Approximate values from a learned model for possibly hypothetical materials (not calculations)

Compound; Space group; System; Theory; Remark; Result
Sc2SrO; #166; -; ML-r2SCAN meta-GGA; -; K0 51.0 GPa
Ba3Nb2O2(PO4)4; P-1; interstitial Ge; ML-DD-RSH-CAM; further charges may be stable; (+/0) donor level above the valence band 5.38 eV
Ba3AlS4F; #62; -; ML-r²SCAN and r²SCAN+rVV10; -; clamped-ion dielectric permittivity ε(∞) 4.31
La2O3; Ia-3; La migration by the interstitial mechanism, charge: 3, path: the easiest; ML-HSE06 on a learned potential's paths; -; migration energy barrier 1.13 eV
Ca5Au2; Ibam; neutral Ca vacancy, Ca-rich; ML-r2SCAN meta-GGA; -; formation energy E_f 1.09 eV
CdIn3SnP5; #20; -; ML-r2SCAN meta-GGA; -; E_f -0.29 eV atom⁻¹
1L WSi2N4/AuAl2(111) interface; -; -; ML-r²SCAN+rVV10; -; energy per unit area to separate the interface into unrelaxed slabs 0.30 J m-2
I-42m Cu2ZnGeSe4(001) on P4/nmm TmOI(001); -; -; ML-r²SCAN+rVV10; this method failed a lab check; work of separation 0.31 J m-2
film of amorphous Pr0.8Hf0.2O1.6 on InGaP2; -; -; ML-r²SCAN with hybrid band edges; "a learned potential made the glass; this method failed a lab check; 4f levels left out"; ΔEc (Pr0.8Hf0.2O1.6 minus InGaP2) 1.79 eV
BaMg8Cd7O16; P-1; -; ML-r2SCAN meta-GGA; without LO-TO splitting; maximum zone-center phonon frequency (no LO-TO splitting) 573 1/cm
BiBO4; #220; -; ML-r2SCAN meta-GGA; without LO-TO splitting; maximum zone-center phonon frequency (no LO-TO splitting) 1143 1/cm
CeGa4; #74; -; ML-r2SCAN meta-GGA; -; predicted band gap 0.00 eV
amorphous Ti–Nb–Ta–O (22.6 at.% Ti, 7 at.% Nb, 2.2 at.% Ta and 68.2 at.% O); -; -; ML-r2SCAN meta-GGA; a learned potential made the glass; static dielectric constant ε0 29.5
SrCuGe3(112) surface; #65; -; an ML model of the study of adsorption in HSE06+D4 (starting from r²SCAN+rVV10's structures); -; S* adsorption energy ΔE_ads (hybrid DFT, HSE06+D4) -1.34 eV
Zr3Cu2AuMn3; #189; -; ML-r2SCAN meta-GGA; -; rigidity modulus 54 GPa
interface of AlAs1−xSbx (x = 0.5) with AlAs on a (001) GaAs substrate; -; -; ML-HSE06 with spin–orbit coupling; this method failed a lab check; valence band offset (AlAs0.5Sb0.5 relative to AlAs) 0.82 eV
CsGaTeS(100) surface; #15; -; ML-r²SCAN+rVV10; -; specific surface energy 0.20 J m-2
RuW7O12F8; #2; -; ML-HSE06 hybrid DFT; -; clamped-ion dielectric permittivity ε(∞) 5.60
MnHf3Te8; #166; neutral vacancy on the Te sublattice, Te-rich regime; ML-r²SCAN+rVV10; -; formation energy E_f 1.77 eV
KGaSiO4; #2; -; ML-r²SCAN+U; -; effective mass of electrons 0.48 mₑ
Ba12GeTe10S4; #2; 300 K; ML-r²SCAN+rVV10; -; monoisotopic lattice thermal conductivity 1.02 W/m-K
TaHf9S20; #2; -; ML-r²SCAN+rVV10; -; E_f -1.70 eV atom⁻¹
Li4SmSc3W8O32; #5; -; ML-r2SCAN meta-GGA; -; effective hole mass 7.8 mₑ
Sr3Cd2P2Se2; #166; -; ML-DD-RSH-CAM with spin-orbit coupling; -; predicted band gap 2.14 eV